# ML estimates for real and hypothetical materials

nickel monosilicide (001) on top of magnesium stannide (110), coincidence cell 4 by ML-r²SCAN+rVV10 (remark: this method failed a lab check) -> work of separation 1.75 J/m²
hexagonal boron nitride (0001) on top of AlInP2(112) [zincblende (110)] by ML-r²SCAN+rVV10 (remark: this method failed a lab check) -> work of separation 0.26 J/m²
P4mm PbTiO3(210) on P-31m CaSb2O6(11-20) by ML-r²SCAN+rVV10 (remark: this method failed a lab check) -> work of separation 1.79 J/m²
copper(111) on top of LaGa2(10-12) by ML-r²SCAN+rVV10 (remark: this method failed a lab check) -> work of separation 2.40 J/m²